film of crystalline Cr3V on a-ZrO2, with 2 interfacial O atoms per nm² | ML-r2SCAN (remark: a learned potential made the glass; this method failed a lab check) | Φm,eff: 3.88 eV
Si0.6875Ge0.3125/Si0.875Sn0.125 on InP(110) | ML-HSE06 + SOC (remark: this method failed a lab check) | valence band offset Ev(Si0.6875Ge0.3125) − Ev(Si0.875Sn0.125): 0.03 eV
CaZr2TeO8 in Cmmm, No. 65, Ca-on-Zr antisite defect (CaZr) | ML-r2SCAN with HSE06 band edges (remark: further charges may be stable) | trap level Et − Ev (0/−1): 0.99 eV
La(HSO2)3 in R3m, No. 160 | ML-r2SCAN | clamped-ion dielectric permittivity ε(∞): 2.99
Au(111) on ZnF2(110) (rutile structure) | ML-r2SCAN+rVV10 (remark: this method failed a lab check) | work of separation: 0.52 J/m2
Fe-B-Co amorphous alloy (27 at.% B and 25 at.% Co, balance Fe) | ML-r2SCAN (remark: a learned potential made the glass) | formation energy E_f: -0.02 eV per atom
Pb4SBrClO2 in P2_1/c, No. 14 | ML-r2SCAN | estimated Eg: 2.11 eV
Ca2SiS4 (calcium thiosilicate) in P2_1/m, No. 11 | ML-r2SCAN | CBM effective mass: 0.82 m₀
Nb3V2Te4 in P2/m, No. 10 | ML-HSE06 | estimated Eg: 0.00 eV
CaNd2Te4 in R-3m, No. 166 | ML-r2SCAN+rVV10 | CBM effective mass: 0.54 m₀
LaMg4Ga3O10 in I4/mcm, No. 140 | ML-r2SCAN | static dielectric constant κ: 17.2
IrAsO3 in R3c, No. 161 | ML-r2SCANh | formation energy: -0.88 eV per atom